Calculated results with some random noise added

Task: estimate the approximate hybrid DFT (HSE06) result for the complex formed by a nitrogen interstitial and a tantalum atom occupying a hafnium lattice site (N_i–Ta_Hf) in monoclinic hafnia (space group No. 14) (remark: Ta_Hf–N_i can rearrange into a lower defect).
Answer: (2+/3+) level relative to the valence band maximum 2.17 eV

Task: estimate the approximate hybrid DFT (HSE06) result for the complex formed by an yttrium atom occupying an aluminum lattice site and a germanium atom occupying an aluminum lattice site (Y_Al–Ge_Al) in alpha-aluminum oxide (space group No. 167).
Answer: (-/+) level relative to the valence band maximum 5.65 eV

Task: estimate the approximate hybrid DFT (HSE06) result for the complex formed by a substitutional carbon atom and a substitutional carbon atom (C_Si–C_Si) in c-silicon.
Answer: (-/0) level relative to the valence band maximum -0.23 eV